Estimates from a network trained on simulations for real and hypothetical materials

With an ML model of a dielectric-dependent hybrid+SOC, we obtain for the Ba0.5Pb0.5HfO3/NaTaO3 interface on NaTa0.5Sb0.5O3(001) (remark: this method failed a lab check) a valence band offset E_v(Ba0.5Pb0.5HfO3) − E_v(NaTaO3) of 1.08 eV. With ML-r2SCAN+rVV10, we obtain for a film of Pt2Te3(0001) (R-3m) on MoS2(0001) (R3m) (remark: this method failed a lab check) a separation work of 0.33 J m-2. Calculations on the GaAs0.75P0.25/In0.1875Al0.1875Ga0.625As interface on GaAs(001) with ML-HSE06+SOC (remark: this method failed a lab check) yield a conduction band offset E_c(In0.1875Al0.1875Ga0.625As) − E_c(GaAs0.75P0.25) of -0.14 eV. Calculations on non-crystalline Zr23.1Si12.5O50.9N13.5 with ML-r2SCAN+rVV10 (remark: a learned potential made the glass) yield a Young modulus of 125 GPa. With ML-r2SCAN+rVV10, we obtain for Fm-3m ThGe(100) on R-3c Al2O3(01-12), fit 3 (remark: this method failed a lab check) a separation work of 1.17 J m-2. Calculations on Ra32Gd21Ho3Sn8 [P4mm, no. 99] with ML-r2SCAN (remark: 4f levels left out) yield a predicted band gap of 0.00 eV. Calculations on O vacancy hopping in SnZr3O8 [P-1, no. 2] (ion charge: -2, path: the easiest) with ML-r2SCAN on a learned potential's paths yield a barrier height for migration of 0.87 eV. Calculations on BaSrTi6N2O11 [P-1, no. 2] (temperature: 300) with ML-r2SCAN yield a Tr(κ_L)/3 of the isotopically pure material at room temperature (BTE, r2SCAN functional) of 2.39 W/m·K. With an ML model of the bands' velocities (r2SCAN, with PBEsol's spin-orbit correction), we obtain for SrTa2Co2 [I4/mmm, no. 139] an intraband plasma energy at the r2SCAN level of 3.20 eV. With ML-r2SCAN, we obtain for the (10-10) surface of Y10Ga3Sn3 [P-62m] a γ_surf of 1.22 J m-2. Calculations on Li on Hg's site in HgZn3Te4 [Pmn21] with an ML model of the study of a defect (r2SCAN+rVV10, against HSE06's band edges, with one trapped carrier's self-interaction removed) (remark: further charges may be stable) yield a ΔH_f of the defect at E_F = E_VBM + E_g/2 in its most favorable growth limit of -0.14 eV. With ML-r2SCAN with HSE06 band edges, we obtain for a NbIr/AlN(000-1) Schottky contact (remark: this method failed a lab check) an n-type SBH of 2.22 eV. With ML-r2SCAN, we obtain for ScHf2AuO [P4/mmm, no. 123] an ω_p of 3.67 eV. With ML-r2SCAN, we obtain for a (011)-oriented surface of InRhVO6 [P-1, no. 2] a VBM depth below vacuum of 6.78 eV. With ML-r2SCAN+rVV10, we obtain for Ag2AlCuSe4 [I-4, no. 82] a shear modulus of 8.5 GPa. With ML-HSE06, we obtain for non-crystalline arsenic-selenium-sulfur (30 at.% As, 24 at.% Se and 46 at.% S) (remark: a learned potential made the glass) a predicted energy gap excluding band tails of 2.51 eV. Calculations on a (101)-oriented surface of BaIrSn3 [I4mm, no. 107] with ML-RPBE yield an O adsorption energy (RPBE) of -0.19 eV. With ML-r2SCAN+rVV10 with HSE06 band edges, we obtain for HoAs(100) (Fm-3m) on AlP(111)A (F-43m) (remark: this method failed a lab check; 4f levels left out) an n-type SBH of 1.11 eV. Calculations on C2/m Ga2O3(100) on P4mm PbTiO3(100) with ML-r2SCAN+rVV10 with HSE06 band edges yield a valence band offset E_v(Ga2O3) − E_v(PbTiO3) of -1.36 eV. Calculations on Zn(0001) on a BiOCl(001) (matlockite structure) substrate with ML-r2SCAN+rVV10 (remark: this method failed a lab check) yield an ideal work of separation (W_sep) of 0.33 J m-2. Calculations on the (221) surface of Nd3PrO [Pm-3m] with ML-r2SCAN+rVV10 yield a γ_surf of 1.18 J m-2. With ML-r2SCAN and r2SCAN+rVV10, we obtain for CdIn16As10Se10 [R3m, no. 160] a high-frequency dielectric constant of 9.5. With ML-r2SCAN+rVV10, we obtain for a film of ZrMo2(100) (Fd-3m) on Be(0001) (P63/mmc) (remark: this method failed a lab check) a separation work of 4.05 J m-2. Calculations on F-43m BAs(110) on P-3m1 CaMg2Sb2(0001) with ML-r2SCAN+rVV10 (remark: this method failed a lab check) yield a separation work of 0.62 J m-2. Calculations on the Zr3Ni/a-ZrO2 interface with ML-r2SCAN (remark: a learned potential made the glass; this method failed a lab check) yield an effective work function of 3.69 eV. Calculations on W(110) on a ZnF2(100) (rutile structure) substrate with ML-r2SCAN+rVV10 (remark: this method failed a lab check) yield an ideal work of separation (W_sep) of 1.57 J m-2. With ML-HSE06, we obtain for a (112)-oriented surface of Zn2AtF3 [Cmcm, no. 63] (from the bulk band edges) a VBM depth below vacuum of 6.69 eV. With ML-r2SCAN, we obtain for the crystalline V3Pt/a-HfO2 interface, with 4.5 interfacial O atoms per nm² (remark: a learned potential made the glass; this method failed a lab check) an effective work function of 4.13 eV. With ML-r2SCAN+rVV10 with HSE06 band edges, we obtain for the point defect Li_{Cd} in MgCd4Se5 [R3m, no. 160] (remark: further charges may be stable) an acceptor ionization energy (0/−1) of 0.19 eV. With ML-r2SCAN+rVV10, we obtain for a (20-1)-oriented surface of Cs2MgS3 [C2/m, no. 12] (from the bulk band edges) a VBM depth below vacuum of 3.63 eV. Calculations on CaH12C9N4O8 [P42/n, no. 86] with ML-r2SCAN+rVV10 yield a m_h* of 8.1 mₑ. With ML-r2SCAN, we obtain for Cs2MgSnTe4 [C2/c, no. 15] a bulk modulus B_0 of 14.7 GPa.